Estimated by a model fitted to DFT

compound & space group & case & functional & result \\
\hline
Au & Fm-3m & Cu_Au + V_Au complex, fcc & surrogate r2SCAN & diffusion barrier 0.45 eV \\
BAs & - & vacancy-assisted Sr on B sites (with V_B) in the -4 charge state, zinc-blende & surrogate r2SCAN & migration barrier 3.82 eV \\
ZrO2 & - & I on O moving with a neighbouring V_O in the +1 charge state, monoclinic & ML-estimated r2SCAN & migration enthalpy 2.72 eV \\
ZnSe & F-43m & Co_i in charge state +2, zinc-blende & ML-predicted r2SCAN & hopping barrier for long-range diffusion 0.42 eV \\
Al2O3 & C2/m & Al-site Ba with an adjacent Al vacancy in charge state -4, θ-phase & ML-predicted r2SCAN & migration barrier 3.04 eV \\
SnO2 & P42/mnm & As migration by the vacancy mechanism, rutile, on O's site, paired with a vacancy of O, charge -1 & surrogate r2SCAN & migration barrier 3.13 eV \\
SiGe & F-43m & Nb migration by the interstitial mechanism, ordered zinc-blende, charge +1 & ML-estimated HSE06 & kinetic barrier to long-range diffusion 1.89 eV \\
HfZrO4 & Pc & Mn(i)(+1), ordered ferroelectric & surrogate r2SCAN & kinetic barrier to long-range diffusion 2.04 eV \\
YF3 & - & interstitial Sc, q = +3, orthorhombic & estimated r2SCAN & migration barrier 1.91 eV \\
MoS2 & - & +3 state of mobile interstitial Al, bulk 2H & ML-predicted r2SCAN & migration enthalpy 1.26 eV \\
HfSiO4 & I41/amd & interstitial Al diffusion, zircon-type, charge -1 & ML-estimated r2SCAN & activation energy for migration 1.07 eV \\
In2O3 & Ia-3 & interstitial ruthenium diffusion, bixbyite, charge +3 & ML-predicted r2SCAN & migration barrier 1.84 eV \\
BeO & - & interstitially diffusing Ge with charge +4, wurtzite & surrogate r2SCAN & kinetic barrier to long-range diffusion 2.84 eV \\
polar orthorhombic HfO2 & - & C on interstitial sites, q = +2 & ML-r2SCAN & migration energy 1.07 eV \\
wurtzite GaN & - & Cl in interstitial configuration [+3] & ML-predicted r2SCAN & hopping barrier for long-range diffusion 1.58 eV \\
ZnTe & F-43m & In migration by the interstitial mechanism, zinc-blende, charge +3 & ML-estimated HSE06 & energy barrier for diffusion (excluding formation) 1.26 eV \\
wurtzite AlN & - & interstitially diffusing Sb carrying total charge +3 & surrogate HSE06 & energy barrier for diffusion (excluding formation) 2 eV \\
fluorite CaF2 & - & Pt_int(0) & ML-estimated r2SCAN & migration energy 1.28 eV \\
GaAs & - & S interstitial in the -2 charge state, zinc-blende & ML-predicted r2SCAN & hopping barrier for long-range diffusion 1.1 eV \\
ZnO & - & Fe on Zn moving with a neighbouring V_Zn with charge -1, wurtzite & surrogate r2SCAN & migration barrier 1.09 eV \\
rutile TiO2 & - & 0 state of Co_int & ML-HSE06 & migration barrier 0.56 eV \\
ZrSiO4 & I41/amd & -2 state of C_O + V_O complex, zircon-type & ML-HSE06 & hopping barrier for long-range diffusion 4 eV \\
InP & - & Nb interstitial [+3], zinc-blende & estimated HSE06 & migration energy 1.69 eV \\
InGaZnO4 & P2/m & Ti atom at an interstitial site carrying total charge +2, ordered crystalline & ML-estimated HSE06 & long-range migration barrier 1.11 eV \\